Estimated by a model fitted to DFT

The Be-Zn pair (Be_{C}–Zn_{C}) in cubic diamond (carbon) was studied in surrogate HSE06 (remark: shallow levels aren't counted), where its (-1/0) level relative to the valence band maximum equals 2.04 eV.

The Sr-Ti pair (Sr_{Ga}–Ti_{Ga}) in beta-gallium(III) oxide was studied in ML-estimated HSE06 (remark: shallow levels aren't counted), where its (-1/0) level relative to the valence band maximum equals 4.17 eV.

Within ML-HSE06, the Ca-O pair (Ca_{Zr}–Oᵢ) in monoclinic zirconium dioxide (remark: shallow levels aren't counted) is found to have a (-2/0) level relative to the valence band maximum of 1.7 eV.

Within ML-predicted HSE06, interstitial C next to interstitial Mn in zinc-blende CdTe in F-43m (remark: shallow levels aren't counted) is found to have a (0/+1) level relative to the valence band maximum of 1.31 eV.

The Be-O pair (Beᵢ–Oᵢ) in silicon-I was studied in estimated HSE06 (remark: shallow levels aren't counted), where its (0/+2) level relative to the valence band maximum equals 0.46 eV.

The N-Se pair (N_{O}–Se_{N}) in sinoite (disilicon dinitride oxide) was studied in ML-estimated HSE06 (remark: shallow levels aren't counted), where its (-2/0) level relative to the valence band maximum equals 5.45 eV.

C on N's site next to C on N's site in β-Si3N4 in P63/m was studied in estimated HSE06 (remark: shallow levels aren't counted), where its (0/+1) level relative to the valence band maximum equals 1 eV.

Within surrogate HSE06, the Se-Zr pair (Se_{O}–Zr_{Si}) in low quartz (silica) (remark: shallow levels aren't counted) is found to have a (-2/-1) level relative to the valence band maximum of 7.27 eV.

Nb on Hf's site next to interstitial Cr in monoclinic HfO2 in P21/c was studied in estimated HSE06 (remark: shallow levels aren't counted), where its (-2/-1) level relative to the valence band maximum equals 5.21 eV.

Within ML-HSE06, the Si-Sr pair (Si_{La}–Sr_{La}) in rhombohedral LAO in R3̄c, #167 (remark: shallow levels aren't counted) is found to have a (-2/0) level relative to the valence band maximum of 4.74 eV.

Mg on Ge's site next to interstitial Na in alpha-quartz GeO2 in P3121 was studied in ML-HSE06 (remark: shallow levels aren't counted), where its (-1/0) level relative to the valence band maximum equals 2.16 eV.

Within ML-HSE06, the C-F pair (C_{O}–F_{O}) in zircon-type hafnium silicate (remark: shallow levels aren't counted) is found to have a (+3/+4) level relative to the valence band maximum of 1.86 eV.

The Ca-Zn pair (Ca_{Mg}–Zn_{Mg}) in MgO (magnesium oxide) in Fm3̄m, #225 was studied in ML-predicted HSE06 (remark: shallow levels aren't counted), where its (+1/+2) level relative to the valence band maximum equals 0.09 eV.

The Ge-Cu pair (Ge_{Si}–Cuᵢ) in zircon-type ZrSiO₄ was studied in ML-HSE06 (remark: shallow levels aren't counted), where its (-1/+1) level relative to the valence band maximum equals 5.01 eV.

The Y-C pair (Y_{Al}–Cᵢ) in α-aluminum oxide was studied in ML-predicted HSE06 (remark: shallow levels aren't counted), where its (-2/-1) level relative to the valence band maximum equals 5.48 eV.

The O-P pair (O_{Zn}–P_{O}) in wurtzite zinc oxide in P6₃mc, #186 was studied in ML-HSE06 (remark: shallow levels aren't counted), where its (+1/+2) level relative to the valence band maximum equals 0.73 eV.